## film of platinum(001) on ilmenite-structured zinc metatitanate (0001)
ML-r2SCAN+rVV10 with HSE06 band edges results
n-type SBH: 2.58 eV

## (Nd,Te)Ox-inserted amorphous SiO₂/HfO₂ (inserted cations: 75% Nd, 25% Te)
ML-r2SCAN results
remark: a learned potential made the glass; this method failed a lab check; the HfO2 is largely crystalline
ΔVth: -0.552 V

## amorphous Ge19Si5Te76
ML-r2SCAN+D3 results
remark: a learned potential made the glass
energy of formation: 0.07 eV atom⁻¹

## Mn₅As₄ in I4/m, Mn/As site exchange, charge: 0
ML-r2SCAN results
formation energy of a close antisite pair: 2.98 eV

## YGaHfO₅ in C2/c
ML-r2SCAN results
predicted band-gap energy: 4.53 eV

## AlSiP₃ in Pnma
ML-r2SCAN results
heat of formation: -0.34 eV atom⁻¹

## HgGa₄P₄Se in R3m, at 300 K
ML-r2SCAN results
isotopically pure κph: 5.1 W/(m·K)

## (210) ZnSi₂ surface in Fm3̄m
ML-r2SCAN results
WF: 4.50 eV

## Nb3Ga2 on Si(111)
ML-r2SCAN with HSE06 band edges results
remark: this method failed a lab check
n-type SBH: 0.39 eV

## NS₂ in P1
ML-HSE06 results
high-frequency dielectric constant ε∞: 3.77

## Al₇BP₄N₄ in P2₁/m
ML-TASK results
predicted band-gap energy: 2.09 eV

## Au₅Ga₂Al₂ in R3̄
ML-r2SCAN results
plasma frequency ωp: 5.38 eV

## amorphous Pr₀.₆Ca₀.₄O₀.₇₉N₀.₃₄ on an indium arsenide substrate
ML-r2SCAN with hybrid band edges results
remark: a learned potential made the glass; this method failed a lab check; 4f levels left out
conduction-edge offset (Pr₀.₆Ca₀.₄O₀.₇₉N₀.₃₄ relative to InAs): 1.95 eV

## (101) HfCo surface in P4/nmm
ML-r2SCAN results
WF: 3.63 eV

## ordered ZnTe₀.₅Se₀.₅ in P3m1, Cl in an interstitial position, in the growth that favours it most
ML-r2SCAN+rVV10 with HSE06 band edges results
remark: further charges may be stable
defect formation energy at mid-gap: 2.11 eV

## silicon aluminum scandium oxynitride glass (Al/(Si+Al+Sc) = 0.12, Sc/(Si+Al+Sc) = 0.1, N/(N+O) = 0.29)
an ML model of a learned potential results
mass density ρm: 2.68 g/cm3

## ordered CoGa₁.₅Al₂.₅ in P4/nmm
ML-r2SCAN results
heat of formation: -0.22 eV atom⁻¹

## (210) CaMgGa surface in Pnma
ML-RPBE results
ΔE_CH₃* (RPBE): 0.48 eV

## Ti₆IrSnO in Pmn2₁
ML-r2SCAN results
plasma frequency ωp: 1.90 eV

## A15 wolfram, dilute Ag impurity
ML-r2SCAN results
enthalpy of dissolution of the solute from its elemental form: 2.36 eV

## Nb₂Re₃W₃ in Pm3̄n, neutral W vacancy defect, W-rich
ML-r2SCAN results
ΔEf: 3.30 eV

## amorphous GaTmO₃ on a gallium nitride substrate
ML-r2SCAN with hybrid band edges results
remark: a learned potential made the glass; this method failed a lab check; 4f levels left out
conduction-edge offset (GaTmO₃ relative to GaN): 0.97 eV

## film of iridium(001) on C-terminated ζ-Fe2N-structured ditungsten carbide (110)
ML-r2SCAN+rVV10 results
remark: this method failed a lab check
work of separation: 4.46 J/m^2

## gold containing dissolved iodine at 450 kelvin
ML-r2SCAN results
free energy of solute segregation to grain boundaries: -0.75 eV